Machine-learning estimates, not calculations

1. beta-Ga2O3, B substituting for Ga immediately neighbouring the C_O substitutional defect: ML-predicted HSE06 (remark: shallow levels aren't counted) thermodynamic -1/-2 level above the valence band 3.99 eV
2. InGaZnO4 in P2/m, F on O's site next to W on In's site, an ordered alloy: ML-estimated HSE06 (remark: shallow levels aren't counted) +3/+2 level relative to the VBM 2.33 eV
3. m-ZrO2, K interstitial beside N in place of one O atom: surrogate HSE06 (remark: shallow levels aren't counted) +6/+5 charge-state transition energy above the VBM 0.81 eV
4. monoclinic HfO2, Al_Hf-N_i pair: ML-predicted HSE06 (remark: shallow levels aren't counted) +4/+2 level relative to the VBM 0.43 eV
5. bulk 2H-WS2, complex of the Ga_W substitutional defect and substitutional Ga on the W site at nearest-neighbour separation: surrogate HSE06 (remark: shallow levels aren't counted) transition level above valence band (-2/-3) 1.03 eV
6. α-Al2O3, W on the Al site next to a Be atom at an interstitial site: ML-predicted HSE06 (remark: shallow levels aren't counted) +5/+4 charge-state transition energy above the VBM 1.77 eV
7. HfZrO4 in Pc, Ti_Zr-Y_Zr pair, an ordered alloy: ML-HSE06 (remark: shallow levels aren't counted) -1/-2 ionization level above the VBM 4.01 eV
8. bixbyite In2O3 in Ia-3, S on O's site next to a vacancy of O: ML-estimated HSE06 (remark: shallow levels aren't counted) thermodynamic +4/+2 level above the valence band 0.95 eV